Neural-network predictions for known or invented materials (not simulated directly).

| compound | functional | remark | separation work [J/m^2] |
|---|---|---|---|
| Fd-3m NdPt2 (110) on a Fm-3m calcium (110) substrate | ML-r2SCAN+rVV10 | this method failed a lab check | 2.5 |
| P63/mmc SrAgP (10-14) on an I4/mmm barium orthostannate (001) substrate | ML-r2SCAN+rVV10 | this method failed a lab check | 0.7 |
| Pnma BaCu2S2 (100) on an Amm2 barium titanate (010) substrate, coincidence cell 3 | ML-r2SCAN+rVV10 | this method failed a lab check | 1.1 |
| Pm-3n V3Ge (100) on a Pnma calcium orthogermanate (100) substrate | ML-r2SCAN+rVV10 | this method failed a lab check | 1.7 |